1. strontium manganese aluminum germanide (Sr2Mn3AlGe4) in P-4m2: ML-r2SCAN C11 128 GPa
2. Ba2 Fe3 Na3 Nb8 O23 in I4/mmm: ML-r2SCAN C11 377 GPa
3. intermetallic V2Ru in Cmcm: ML-r2SCAN C11 418 GPa
4. C2HCuN4O2 in P-1: ML-r2SCAN C11 55 GPa
5. Hg1 P1 Sb4 Sc9 in Cm: ML-r2SCAN C11 146 GPa
6. intermetallic IrNb6Cu in P4/mmm: ML-r2SCAN C11 316 GPa
7. titanium gallium tin oxide (TiGa2SnO7) in Pna21: ML-r2SCAN C11 319 GPa
8. ScLaY4 in F-43m: ML-r2SCAN C11 66 GPa
9. intermetallic MnIr2Pt9 in P4/mmm: ML-r2SCAN C11 362 GPa
10. PrFe3Nb in P4mm: ML-r2SCAN C11 151 GPa
11. intermetallic Zr4SrPd in P4/mmm: ML-r2SCAN C11 126 GPa
12. zirconium copper germanide (Zr2Cu2Ge3) in Cmcm: ML-r2SCAN C11 203 GPa
13. intermetallic BaSr5Ca3Y3 in C2/m: ML-r2SCAN C11 29 GPa
14. intermetallic Ag3Au4Al in P4/mmm: ML-r2SCAN C11 162 GPa
15. manganese niobium boride (MnNbB2) in Amm2: ML-r2SCAN C11 486 GPa
16. Y12Zn6Rh in Im-3: ML-r2SCAN C11 91 GPa
17. intermetallic Hf5Ru8In5 in Amm2: ML-r2SCAN C11 285 GPa
18. Ba4AlIn3 in Pmm2: ML-r2SCAN C11 38 GPa
19. intermetallic Ca6InZn in I4/mmm: ML-r2SCAN C11 45 GPa
20. intermetallic Mg6RhAg2 in P-3m1: ML-r2SCAN C11 120 GPa
21. rubidium mercury iodide (Rb2Hg3I8) in Cm: ML-r²SCAN+rVV10 and r²SCAN C11 15 GPa
22. intermetallic Ca2RuGa2 in C2/m: ML-r2SCAN C11 76 GPa
23. intermetallic Ca6RuGa2 in P-62m: ML-r2SCAN C11 61 GPa
24. intermetallic BaSc2LaBi4 in R-3m: ML-r2SCAN C11 73 GPa